Surrogate-model predictions

ML-r2SCAN+rVV10 run on Zr (0001) coating on NiSi2 (111) (remark: this method has passed no lab check, and failed one on pairs that react) finished: reversible work per unit area to separate the interface into two free surfaces = 3.7 J/m^2
ML-r2SCAN+rVV10 run on TaNi2 (112)/Ir (100) interface finished: work per unit area to separate the interface into two free surfaces = 5.5 J/m^2